Estimates, from a fitted model

Columns: ML-estimated highest phonon frequency [cm⁻¹]; ML-estimated enthalpy of formation [eV/atom]; ML-estimated microhardness [gigapascals]
strontium europium oxide (SrEu$_{2}$O$_{4}$) | 531 -3.3 6.5
sodium cesium nickel carbide (Na$_{1.9}$Cs$_{0.1}$NiC$_{2}$) | 1761 0.05 3.5
Li$_{2}$Cu(MoO$_{4}$)$_{2}$ | 928 -2.0 5.4
monoclinic tantalum lead oxide (Ta$_{2}$PbO$_{6}$) [Cc, monoclinic] | 921 -2.7 6.7
Ti6CoBr10 | 310 -1.3 2.3
CaIr0.19Pt0.81O3 | 669 -1.8 9
AgS$_{2}$B | 716 -0.36 3.7
lanthanum ruthenium silicide (La$_{2}$Ru$_{6}$Si$_{3}$) | 386 -0.60 7.8
KSi$_{2}$As$_{2}$ | 502 -0.39 3.3
AsH3MoO7 | 2339 -1.4 2.2
SrYAsO | 442 -2.5 5.5
cesium silver telluride (CsAgTe$_{3}$) | 170 -0.47 1.0
CoHfN2 | 700 -1.0 14
VMoSF$_{7}$ | 823 -2.5 2.4
Cs$_{6}$NiPt$_{3}$I$_{2}$Cl$_{12}$ | 353 -1.4 0.9
aluminum scandium oxide (AlSc$_{2}$O$_{4}$) | 748 -3.8 12
YbMg$_{3}$ intermetallic | 237 -0.10 1.2
calcium magnesium molybdenum oxide (Ca$_{2}$MgMoO$_{6}$) | 803 -2.9 9
bismuth gallium iron oxide (Bi$_{2}$Ga$_{3.6}$Fe$_{0.4}$O$_{9}$) | 839 -1.8 5.7
barium manganese ruthenium oxide (Ba$_{3}$Mn$_{2}$Ru$_{2}$O$_{11}$) | 732 -2.2 7.7
Ag$_{2}$Ni(WO$_{4}$)$_{2}$ | 902 -1.6 4.6
Cs(NbO)2 | 537 -1.8 6.7
Li$_{6}$AsO$_{5}$Br | 857 -2.1 2.5
lanthanum magnesium phosphide (LaMgP$_{2}$) | 348 -1.2 4.0